Surrogate-model predictions

[ML-r2SCAN+rVV10] tetragonal CuInTe₂(110) grown on cubic GaN(110): work of separation per unit area = 1.06 J/m²
[ML-r2SCAN+rVV10] tetragonal Pd₄Se(110) grown on tetragonal YSi₂(101): work of separation per unit area = 3.88 J/m²
[ML-r2SCAN+rVV10] Be(0001) coating on molybdenum disilicide-structured WSi₂(001) (remark: this method has passed no lab check, and failed one on pairs that react): interface separation energy = 2.46 J/m²
[ML-r2SCAN+rVV10] tetragonal Ba₂ZnN₂(110) grown on trigonal SrZn₂P₂(0001): work of separation per unit area = 1.27 J/m²
[ML-r2SCAN+rVV10] Fm-3m TbTe(100) on I-4 ZnAl2Te4(100) (remark: this method failed a lab check: work of separation): work of separation per unit area = 0.54 J/m²
[ML-r2SCAN+rVV10] orthorhombic CoB(001) grown on trigonal Nd₂O₂S(0001) (remark: this method failed a lab check: work of separation): work of separation per unit area = 1.48 J/m²
[ML-r2SCAN+rVV10] CuAu(101) coating on TaN-ended ε-Fe2N-structured Ta₂N(1̄21̄1) (remark: this method has passed no lab check, and failed one on pairs that react): interface separation energy = 3.12 J/m²
[ML-r2SCAN+rVV10] monoclinic NbAs₂(201̄) grown on tetragonal Gd₂BiO₂(001): work of separation per unit area = 2.68 J/m²